Estimates, from a fitted model

Columns: ML-estimated enthalpy of formation [eV per atom]; ML-estimated volume per atom [Å³]
Pa₂SnBr₁₂: -1.41 34.7
O₀.₉₇Te₁.₃U₀.₇: -1.87 22.8
ErNp₁₂: -0.06 20.6
ThGeSe: -1.41 23.7
NdTh₂VSe₂O₆: -3.18 16.67
AmCoBr5: -1.40 29.3
YAmBr3Cl3: -2.31 30.0
ThCo₅Pt₂: -0.36 14.50
Th₅Al₃: -0.36 27.8
Th2In3: -0.46 27.7
As13U: -0.17 21.9
K₃PaO₄: -2.72 18.00
UGeS₄: -1.12 23.1
ThGe₂O₆: -2.71 13.15
Ra₃PF₁₁: -3.71 17.30
ULi: 0.12 21.9